Estimates, from a fitted model

# ML-estimated highest Γ-point phonon frequency [cm-1]; ML-estimated enthalpy of formation from the elements [eV per atom]; ML-estimated thermal conductivity [W/(m K)]; ML-estimated melting temperature [kelvin]
LiYSe2 | 257, -1.9, 2.56, 1700
Co2Bi2SO5 | 742, -1.2, 1.91, 1200
Ag3TeC3O5 | 1594, -0.69, 0.96, 730
BaO6PdTe | 677, -1.5, 4.37, 1500
BrO | 718, -0.07, 2.15, 270
BeGeP2 | 602, -0.36, 56, 1600
Dy(HS)3 | 2382, -1.0, 1.77, 780
Nd3TaCo6N7 | 642, -0.8, 5.5, 1700